Formula  Space group  Functional  Result
Sr3PoO6  P2_1/c  ML-r²SCAN  hole mass 5 m_e
CsZr2CuTe3H4  P-1  ML-r²SCAN  hole mass 0.5 m_e
manganese tin lead oxide (Mn2SnPbO8)  C2/m  ML-r2SCAN+U  hole mass 2.2 m_e
Na6ScCdInF14  C2/c  ML-r²SCAN  hole mass 15 m_e
Li2BaGeTe2S2  Pc  ML-r²SCAN  hole mass 0.7 m_e
KNaMnH9  Pnma  ML-r²SCAN  hole mass 10 m_e
BInZn2As2O2  P2_1  ML-r²SCAN  hole mass 0.4 m_e
C2H10Ca2F4N2O6As2  C2/c  ML-r2SCAN+rVV10  hole mass 12 m_e
cesium gallium telluride (Cs2Ga2Te5)  C2/c  ML-r2SCAN+rVV10  hole mass 1.6 m_e
Li5BS4  Pmmn  ML-r2SCAN+rVV10  hole mass 1.2 m_e
ZnAlAsTe  Pmn21  ML-HSE06 with spin-orbit coupling where it matters, averaged at 300 K, over all directions  mean hole mass in HSE06 0.4 mₑ
KRbSc2GePdCl12  P2_1/c  ML-r2SCAN+rVV10  hole mass 8 m_e